{"compound": "Ir(111) deposited on C40-structured NbSi2(11−21)", "method": "ML-r²SCAN+rVV10", "remark": "this method failed a lab check", "W_sep [J/m²]": 4.86}
{"compound": "CuPd(110) deposited on fluorite-structured CaF2(110)", "method": "ML-r²SCAN+rVV10", "remark": "this method failed a lab check", "W_sep [J/m²]": 0.60}
{"compound": "CuPd(110) on MoSi-ended Mo3Si(001) (A15 structure)", "method": "ML-r²SCAN+rVV10", "remark": "this method failed a lab check", "W_sep [J/m²]": 3.83}
{"compound": "Ir(001) deposited on Mo-terminated A15-structured Mo3Si(001)", "method": "ML-r²SCAN+rVV10", "remark": "this method failed a lab check", "W_sep [J/m²]": 5.29}
{"compound": "Pd(001) deposited on TaN(10−11) (ε-TaN type)", "method": "ML-r²SCAN+rVV10", "remark": "this method failed a lab check", "W_sep [J/m²]": 3.79}
{"compound": "Fe(110) deposited on ThH2-structured Pt2Si(101)", "method": "ML-r²SCAN+rVV10", "remark": "this method failed a lab check", "W_sep [J/m²]": 3.63}
{"compound": "Cu3Au(111) deposited on In2O3(110) (bixbyite type)", "method": "ML-r²SCAN+rVV10", "remark": "this method failed a lab check", "W_sep [J/m²]": 1.48}
{"compound": "Cr(110) on C-ended WC(0001) (tungsten carbide structure)", "method": "ML-r²SCAN+rVV10", "remark": "this method failed a lab check", "W_sep [J/m²]": 6.59}